These calculated values have been blurred a little, so none is exact

compound & symmetry & system & theory & remark & migration barrier within the (0 0 1) plane [eV] \\
\hline
rhombohedral YOF & R-3m & diffusion of interstitial Mn, rhombohedral, +2 charge state, unpaired electrons: 5 & approximate r2SCAN & In r2SCAN the search met a form with two or more host atoms on other elements' sites, 2.6 eV under the path's top & 2.85 \\